Machine-learning estimates, not calculations

- zinc-blende gallium arsenide, (Cu_Ga–Cl_i) defect complex: ML-HSE binding energy (positive if they attract) (between neutral defects) 1.42 eV
- zinc-blende ZnS, (Ba_Zn–Cl_S) defect complex: ML-estimated HSE binding energy (positive if they attract) (between neutral defects) 0.28 eV
- cubic gallium phosphide, (Zr_Ga–V_Ga) defect complex: surrogate HSE binding energy (positive if they attract) (Zr_Ga(+1) + v_Ga(-3) → Zr_Ga–v_Ga(-2)) 1.37 eV
- bixbyite indium oxide (Ia-3), (Ag_In–C_O) defect complex: ML-HSE binding energy (positive if they attract) (between neutral defects) 5.68 eV
- monoclinic gallium oxide, (Mo_Ga–Zr_Ga) defect complex: ML-predicted HSE binding energy (positive if they attract) (between neutral defects) 0.08 eV
- tetragonal strontium titanate (I4/mcm), (Sn_Ti–Zn_Sr) defect complex: ML-estimated HSE binding energy (positive if they attract) (Sn_Ti(0) + Zn_Sr(0) → Sn_Ti–Zn_Sr(0)) -0.01 eV
- hexagonal gallium nitride, (Nb_Ga–Si_N) defect complex: surrogate HSE binding energy (positive if they attract) (Nb_Ga(+2) + Si_N(0) → Nb_Ga–Si_N(+2)) 0.61 eV
- sinoite (disilicon dinitride oxide), (Nb_Si–Si_N) defect complex: estimated HSE binding energy (positive if they attract) (Nb_Si(+1) + Si_N(-1) → Nb_Si–Si_N(0)) 1.63 eV
- C (Fd-3m), B on C's site next to Sc on C's site: ML-predicted HSE binding energy (positive if they attract) (B_C(-1) + Sc_C(0) → B_C–Sc_C(-1)) 0.18 eV
- anatase (titanium dioxide), (Li_Ti–N_O) defect complex: surrogate HSE binding energy (positive if they attract) (Li_Ti(-1) + N_O(+5) → Li_Ti–N_O(+4)) 3.45 eV
- CuAu-I ordered In0.5Ga0.5As (P-4m2), (Nb_Ga–Cu_i) defect complex, an ordered alloy: ML-HSE binding energy (positive if they attract) (between neutral defects) 0.3 eV
- monoclinic ordered Hf0.5Zr0.5O2 (Pc), (La_Hf–Mn_Hf) defect complex, an ordered alloy: ML-HSE binding energy (positive if they attract) (Fermi level at the conduction band's bottom) -0.26 eV
- wurtzite beryllium oxide, (Cd_Be–Fe_Be) defect complex: ML-estimated HSE binding energy (positive if they attract) (Cd_Be(0) + Fe_Be(-2) → Cd_Be–Fe_Be(-2)) 0.65 eV
- bixbyite yttrium oxide, (Cd_Y–Zr_Y) defect complex: surrogate HSE binding energy (positive if they attract) (Fermi level at mid-gap) 0.46 eV
- θ-alumina, (B_Al–Li_i) defect complex: ML-predicted HSE binding energy (positive if they attract) (B_Al(+1) + Li_i(+1) → B_Al–Li_i(+2)) -0.09 eV
- 4H-silicon carbide, (Be_Si–Cr_i) defect complex: ML-HSE binding energy (positive if they attract) (Be_Si(-2) + Cr_i(+1) → Be_Si–Cr_i(-1)) 2.17 eV
- cubic boron nitride, (Li_B–V_B) defect complex: estimated HSE binding energy (positive if they attract) (Li_B(+1) + v_B(0) → Li_B–v_B(+1)) 2.59 eV
- zinc-blende Si0.5Ge0.5 (F-43m), (Ca_Ge–V_Si) defect complex, an ordered alloy: ML-HSE binding energy (positive if they attract) (between neutral defects) 2.33 eV
- beta-Si3N4 (P63/m), Al on Si's site next to Sn on Si's site: estimated HSE binding energy (positive if they attract) (between neutral defects) 0 eV
- diamond-cubic germanium, (La_Ge–C_i) defect complex: estimated HSE binding energy (positive if they attract) (La_Ge(0) + C_i(+1) → La_Ge–C_i(+1)) 1.18 eV
- wurtzite aluminum nitride, (Hf_Al–Sb_Al) defect complex: surrogate HSE binding energy (positive if they attract) (Fermi level at mid-gap) -1.04 eV
- rutile tin dioxide (P42/mnm), (Be_Sn–V_O) defect complex: ML-predicted HSE binding energy (positive if they attract) (Fermi level at the conduction band's bottom) 2.07 eV
- cubic ceria, (Ba_Ce–Ce_i) defect complex: ML-HSE binding energy (positive if they attract) (between neutral defects) 5.81 eV
- cubic magnesium oxide (MgO) (Fm-3m), (Na_Mg–Zr_Mg) defect complex: estimated HSE binding energy (positive if they attract) (Fermi level at mid-gap) 0.9 eV